Approximate values from a learned model for possibly hypothetical materials (not calculations):

Q: What does ML-r2SCAN with HSE06 band edges give for Sb_Sn in tetragonal Cu2CdSnS4 (I-42m) (at the allowed chemical potentials that minimize its formation energy) (remark: further charges may be stable)?
A: The defect formation energy at mid-gap is 0.81 eV.

Q: What does ML-r2SCAN with HSE06 band edges give for Cl_O in trigonal Sr3Ti2O7 (P-3) (at the allowed chemical potentials that minimize its formation energy) (remark: further charges may be stable)?
A: The defect formation energy at mid-gap is -0.24 eV.

Q: What does ML-r2SCAN with HSE06 band edges give for Se on P's site in AlGeP (P3m1) (in the growth that favours it most) (remark: further charges may be stable)?
A: The defect formation energy at mid-gap is 0.51 eV.

Q: What does ML-r2SCAN with HSE06 band edges give for C_As in rhombohedral Ba3(AsO4)2 (R-3m) (at the allowed chemical potentials that minimize its formation energy) (remark: further charges may be stable)?
A: The defect formation energy at mid-gap is 0.89 eV.

Task: estimate the ML model of the study of a defect (r2SCAN, against HSE06's band edges) result for Cu_i in cotunnite-type CaF2 (remark: further charges may be stable).
Answer: ΔE_f of the defect at midgap under optimal growth conditions for its formation 4.15 eV

Q: What does ML-r2SCAN with HSE06 band edges give for Cl on O's site in KGaO2 (Ima2) (in the growth that favours it most) (remark: further charges may be stable)?
A: The defect formation energy at mid-gap is 1.21 eV.

Task: estimate the ML-r2SCAN with HSE06 band edges result for Ta vacancy in Na6Ho3TaS10 (C2) (in the growth that favours it most) (remark: further charges may be stable).
Answer: defect formation energy at mid-gap 2.80 eV

Task: estimate the ML-r2SCAN with HSE06 band edges result for Cr_Sc in trigonal RbScCr2O8 (P-3m1) (at the allowed chemical potentials that minimize its formation energy) (remark: further charges may be stable).
Answer: defect formation energy at mid-gap 0.14 eV

Task: estimate the ML-r2SCAN with HSE06 band edges result for V_Si in orthorhombic BeZn2Si3As6 (Pna21) (at the allowed chemical potentials that minimize its formation energy) (remark: further charges may be stable).
Answer: defect formation energy at mid-gap 1.80 eV

Q: What does ML-r2SCAN with HSE06 band edges give for Na_Ga in monoclinic Sr6Y2Ga4O15 (C2) (at the allowed chemical potentials that minimize its formation energy) (remark: further charges may be stable)?
A: The defect formation energy at mid-gap is 1.39 eV.

Task: estimate the ML-r2SCAN with HSE06 band edges result for K vacancy in K3Mg4Pb2F15 (P21) (in the growth that favours it most) (remark: further charges may be stable).
Answer: defect formation energy at mid-gap -0.69 eV

Q: What does ML-r2SCAN+rVV10 with HSE06 band edges give for Ag_Zn in monoclinic ZnSnSbAs (Cc) (at the allowed chemical potentials that minimize its formation energy) (remark: further charges may be stable)?
A: The defect formation energy at mid-gap is 0.57 eV.

Task: estimate the ML-r2SCAN+rVV10 with HSE06 band edges result for In_Cd in rhombohedral ordered Mg0.2Cd0.8Te (R3m) (at the allowed chemical potentials that minimize its formation energy) (remark: further charges may be stable).
Answer: defect formation energy at mid-gap 0.01 eV

Task: estimate the ML model of the study of a defect (r2SCAN, against HSE06's band edges) result for Er on Cu's site in Cu3TaS4 (P-43m) (remark: further charges may be stable).
Answer: ΔE_f of the defect at midgap under optimal growth conditions for its formation 3.60 eV

Q: What does ML-r2SCAN with HSE06 band edges give for N on O's site in MgCd3O4 (Pmn21) (in the growth that favours it most) (remark: further charges may be stable)?
A: The defect formation energy at mid-gap is 3.43 eV.

Q: What does ML-r2SCAN with HSE06 band edges give for H_i in monoclinic AgCrS2 (C2/c) (at the allowed chemical potentials that minimize its formation energy) (remark: further charges may be stable)?
A: The defect formation energy at mid-gap is 1.63 eV.